orthorhombic WNb5Ta6 (space group Immm), (001) surface plane
functional: ML-RPBE
adsorption energy of NH2 calculated with the RPBE functional: -1.22 eV

melt-quenched amorphous Zr0.43Y0.4Te0.17O1.2N0.4
functional: ML-r2SCAN with HSE06's shift
remark: a learned potential made the glass; this method failed a lab check
estimated Tauc bandgap E_g: 3.30 eV

crystalline Zr3OsN4 electrode on a-Al2O3
functional: ML-r²SCAN
remark: a learned potential made the glass
work of adhesion W_ad for rigid separation: 1.44 J/m²

orthorhombic Zn2PtCa3 (space group Pnma)
functional: ML-r²SCAN
modulus of elasticity in shear: 15.9 GPa

K2InAu (space group Cmcm)
functional: ML-r2SCAN+rVV10
modulus of elasticity in shear: 7.7 GPa

orthorhombic RhReB (space group Cmcm), migration of the B vacancy, path: the easiest
functional: ML-r2SCAN on a learned potential's paths
migration energy ΔE_m: 1.61 eV

trigonal Co2Fe5Al5B12O36 (space group P321), at 300 K
functional: ML-r²SCAN
lattice thermal conductivity κ_pure of isotopically pure material: 14.8 W/mK

Ni6Sn2C (space group Fm-3m)
functional: ML-r2SCAN, quasi-harmonic to first order
α_V/3 at room temperature (r2SCAN): 13.8 ppm/°C

hexagonal NbN(10-11) on MgCl2(0001)
functional: ML-r2SCAN+rVV10
remark: this method failed a lab check
ideal work of separation: 0.49 J/m²

tetragonal Ba4Sb2Te (space group I-42d), vacancy on the Te sublattice
functional: ML-HSE06
remark: further charges may be stable
(0/1−) charge transition level above the VBM: 1.73 eV

HgSc2SeS3 (space group R-3m)
functional: ML-HSE06
estimated band gap: 1.31 eV

Ba2SnO4(001) covered by Cu(110)
functional: ML-r2SCAN+rVV10 with HSE06 band edges
remark: this method failed a lab check
n-type SBH: 1.12 eV

amorphous In75Hf25 oxide
functional: ML-r2SCAN+rVV10
remark: a learned potential made the glass
energy of formation: -2.32 eV per atom

cubic Zn11Nd (space group Pm-3m), (111) surface plane
functional: ML-r²SCAN
work function φ: 4.06 eV

orthorhombic AuCu2La (space group Pmmn)
functional: ML-r²SCAN
bulk modulus B: 84 GPa

β-(Al0.625Ga0.375)2O3/β-Ga2O3 heterojunction, strained to β-Al0.5In0.25Ga1.25O3 (010)
functional: an ML model of a dielectric-dependent hybrid + spin-orbit coupling
remark: this method failed a lab check
E_v(first layer) - E_v(second layer): -0.07 eV